La2O2(SeO4) (C2/c), interstitial O by ML-r²SCAN with HSE06 band edges (remark: further charges may be stable) → transition level above valence band (+1/0) 1.22 eV
a-Ti$_{44}$In$_{13}$As$_{11}$Te$_{32}$ by ML-r²SCAN+rVV10 (remark: a learned potential made the glass) → formation energy -0.45 eV/atom
BiV on amorphous HfSiO4 by ML-r²SCAN (remark: a learned potential made the glass) → unrelaxed work of separation 0.12 J/m²
a-Al$_{0.93}$Hf$_{0.07}$O$_{1.295}$N$_{0.16}$ by ML-r²SCAN+rVV10 (remark: a learned potential made the glass) → Young's modulus 171 GPa
C3 Ni8 Re16 W3 (Cmce), (021)-oriented surface by ML-r²SCAN → work function 4.89 eV
C2 S1 Sc6 Se3 (C2/m) by ML-r²SCAN+rVV10 → shear modulus 82 GPa
amorphous 59ZrO$_2$–41GeO$_2$ (mol%) by ML-r²SCAN (remark: a learned potential made the glass) → static dielectric constant 15.6
solid solution of mercury in palladium at a temperature of 600 K by ML-r²SCAN → free energy of segregation to grain boundaries -0.23 eV